Surrogate-model predictions

Task: estimate the estimated DFT-HSE06 result for Be on Si's site next to P on Si's site in α-quartz SiO2 (P3221).
Answer: association energy (positive = bound) for (Be_Si–P_Si) (q = +1) from Be_Si (q = 0) + P_Si (q = +1) 0.58 eV

Q: What does surrogate DFT-HSE06 give for the Te_Ge-Ga_Ge complex in Ge?
A: The association energy (positive = bound) for (Ga_Ge–Te_Ge) (q = +1) from Ga_Ge (q = -1) + Te_Ge (q = +2) is 0.83 eV.

Q: What does ML-predicted DFT-HSE06 give for the K_i-Mn_Al complex in corundum (Al2O3)?
A: The association energy (positive = bound) for (Mn_Al–K_i) (q = -1) from Mn_Al (q = -2) + K_i (q = +1) is 1.65 eV.

Task: estimate the ML-estimated DFT-HSE06 result for Sn on Ga's site next to interstitial Be in wurtzite GaN (P63mc).
Answer: association energy (positive = bound) for neutral defects 0.06 eV

Task: estimate the estimated DFT-HSE06 result for the complex formed by the vanadium interstitial and Nb on the Hf site in monoclinic HfO2 (P21/c).
Answer: association energy (positive = bound) for EF at the CBM 0.29 eV

Q: What does ML-DFT-HSE06 give for the V_O-P_Zr complex in monoclinic ZrO2 (P21/c)?
A: The association energy (positive = bound) for EF at the CBM is 1.21 eV.

Q: What does estimated DFT-HSE06 give for the Y_Zn-Sn_Zn complex in zinc oxide ZnO?
A: The association energy (positive = bound) for (Sn_Zn–Y_Zn) (q = +2) from Sn_Zn (q = +1) + Y_Zn (q = +1) is -0.47 eV.

Q: What does surrogate DFT-HSE06 give for Li on Zn's site next to interstitial Mn in InGaZnO4 (P2/m) (an ordered alloy)?
A: The association energy (positive = bound) for (Li_Zn–Mn_i) (q = +2) from Li_Zn (q = -1) + Mn_i (q = +3) is 1.97 eV.

Q: What does estimated DFT-HSE06 give for the Na_C-N_C complex in 4H-SiC?
A: The association energy (positive = bound) for EF at the CBM is 1.48 eV.

Q: What does ML-predicted DFT-HSE06 give for the Ti_Al-As_Al complex in aluminum nitride AlN?
A: The association energy (positive = bound) for (As_Al–Ti_Al) (q = +2) from As_Al (q = +1) + Ti_Al (q = +1) is -0.22 eV.

Task: estimate the ML-predicted DFT-HSE06 result for the P_O-In_Sn complex in rutile SnO2 (P42/mnm).
Answer: association energy (positive = bound) for EF at the VBM 2.25 eV

Q: What does estimated DFT-HSE06 give for the Sc_Ga-P_Ga complex in gallium arsenide GaAs?
A: The association energy (positive = bound) for (P_Ga–Sc_Ga) (q = +2) from P_Ga (q = +2) + Sc_Ga (q = 0) is 0.1 eV.

Q: What does ML-predicted DFT-HSE06 give for the F_i-Li_Si complex in Si?
A: The association energy (positive = bound) for neutral defects is 2.71 eV.

Q: What does ML-DFT-HSE06 give for the H_i-Ge_i complex in zinc blende SiGe (F-43m) (alloy in an ordered configuration)?
A: The association energy (positive = bound) for neutral defects is 1.67 eV.

Task: estimate the ML-predicted DFT-HSE06 result for the K_i-Sc_B complex in hexagonal BN.
Answer: association energy (positive = bound) for (Sc_B–K_i) (q = +1) from Sc_B (q = 0) + K_i (q = +1) 0.84 eV

Q: What does ML-estimated DFT-HSE06 give for the La_Zr-Cu_Hf complex in hafnium zirconium oxide HfZrO4 (Pc) (alloy in an ordered configuration)?
A: The association energy (positive = bound) for neutral defects is 1.37 eV.

Q: What does ML-estimated DFT-HSE06 give for the Zn_i-Mg_Zn complex in zinc selenide ZnSe?
A: The association energy (positive = bound) for (Mg_Zn–Zn_i) (q = +2) from Mg_Zn (q = 0) + Zn_i (q = +2) is 0.24 eV.

Task: estimate the surrogate DFT-HSE06 result for the Mg_La-C_La complex in hexagonal La2O3 (P-3m1).
Answer: association energy (positive = bound) for EF at the CBM -0.15 eV

Q: What does ML-estimated DFT-HSE06 give for the Ga_In-B_In complex in cubic In2O3?
A: The association energy (positive = bound) for (B_In–Ga_In) (q = 0) from B_In (q = 0) + Ga_In (q = 0) is 0.03 eV.